Surrogate-model predictions.

[ML-r2SCAN+rVV10] AlNaSe₂ [#140]: electron effective mass m* = 0.27 m0
[ML-r2SCAN, without spin-orbit coupling, over all directions] ordered Cs₁.₅Rb₁.₅Sb₂AsS₆ [#2]: electron effective mass m* = 2.1 m0
[ML-r²SCAN] AsS₂SbSc₂Zn₂ [#2]: electron effective mass m* = 0.5 m0
[ML-r2SCAN+rVV10] Al4In3SbSe9 [P1]: electron effective mass m* = 0.27 m0